Machine-learning estimates, not calculations

ML-estimated r2SCAN+rVV10 run on Ta₂Si(101) (I4/mcm) deposited on Sr₂NI(101̄4) (R3̄m) (remark: this method failed a lab check: work of separation) finished: work of separation (WoS) = 1.4 J/m^2
ML-estimated r2SCAN+rVV10 run on ScB₁₂(111) (Fm3̄m) deposited on ZrB₂(101̄1) (P6/mmm) finished: work of separation (WoS) = 4.7 J/m^2
ML-estimated r2SCAN+rVV10 run on MoSi₂(001) (I4/mmm) deposited on AlInP₂(100) (P4̄m2) [zincblende (110)] (remark: this method failed a lab check: work of separation) finished: work of separation (WoS) = 1.7 J/m^2
ML-estimated r2SCAN+rVV10 run on Ag(100) (Fm3̄m) deposited on Hf₃Si₂(110) (P4/mbm) finished: work of separation (WoS) = 3.2 J/m^2
ML-estimated r2SCAN+rVV10 run on Fm-3m Rh(111) on P-421m AgYTe2(100) (remark: this method failed a lab check: work of separation) finished: work of separation (WoS) = 2.1 J/m^2
ML-estimated r2SCAN+rVV10 run on Li(110) (Im3̄m) deposited on TiSi₂(010) (Cmcm) finished: work of separation (WoS) = 2.4 J/m^2
ML-estimated r2SCAN+rVV10 run on Ag₂BaS₂(0001) (P3̄m1) deposited on Bi₂O₂Se(101) (I4/mmm) finished: work of separation (WoS) = 0.7 J/m^2
ML-estimated r2SCAN+rVV10 run on TiAlN₂(001) (P4/mmm) [rock salt (100)] deposited on InSe(0001) (P6₃/mmc) (remark: this method failed a lab check: work of separation) finished: work of separation (WoS) = 0.8 J/m^2